Within ML-r2SCAN+rVV10, orthorhombic Ag₂Cl₃K (space group Immm) is found to have a m_e* of 0.38 mₑ.
Within ML-r2SCAN+rVV10, without spin-orbit coupling, over all directions, orthorhombic AgKNd₂S₄ (space group Cmcm) is found to have a m_e* of 0.76 mₑ.